Learned estimates of DFT results:

crystal & symmetry & theory & remark & result \\
\hline
vanadium aluminum carbide in contact with AlGaAs2(110) & - & ML-r2SCAN & - & interfacial energy σ 1.0 J m-2 \\
film of chromium(110) on cuprous oxide (111) (cuprite structure) & - & ML-r²SCAN+rVV10 & this method failed a lab check & interfacial cleavage energy 3.2 J m-2 \\
Cs3KCu2As2 & Pm & ML-r²SCAN+rVV10 & - & CBM effective mass 0.4 m_0 \\
SbBr & C2/m & ML-r²SCAN+rVV10 & - & elastic shear modulus 8 GPa \\